Surrogate-model predictions

formula; space group; system; functional; remark; result
CdTe; -; pair made of a substitutional W impurity at the Cd site and a substitutional Na impurity at the Cd site; estimated HSE06; shallow levels aren't counted; trap level Et − Ev (+/0) 0.93 eV
tetragonal rutile O₂Sn; -; pair made of a substitutional Al impurity at the Sn site and a substitutional Ag impurity at the Sn site; ML-HSE06; shallow levels aren't counted; trap level Et − Ev (0/-) 1.05 eV
AlN; -; pair made of a substitutional Y impurity at the Al site and a substitutional Fe impurity at the Al site; ML-predicted HSE06; shallow levels aren't counted; trap level Et − Ev (+/0) 0.55 eV
zinc blende SZn; -; pair made of a substitutional Ga impurity at the Zn site and a substitutional C impurity at the S site; surrogate HSE06; shallow levels aren't counted; trap level Et − Ev (+/0) 0.46 eV
OZn; -; pair made of a substitutional Si impurity at the O site and a substitutional B impurity at the Zn site; estimated HSE06; shallow levels aren't counted; trap level Et − Ev (3+/+) 0.7 eV
molybdenite (MoS₂); P6₃/mmc, No. 194; pair made of a substitutional Si impurity at the Mo site and a substitutional Al impurity at the Mo site; estimated HSE06; shallow levels aren't counted; trap level Et − Ev (2-/3-) 0.88 eV
zinc-blende AlAs; F-43m; In on Al's site next to Ta on Al's site; estimated HSE06; shallow levels aren't counted; trap level Et − Ev (2+/+) 0.91 eV
2H-WSe2; P63/mmc; Si on W's site next to interstitial N; ML-estimated HSE06; shallow levels aren't counted; trap level Et − Ev (+/0) 0.01 eV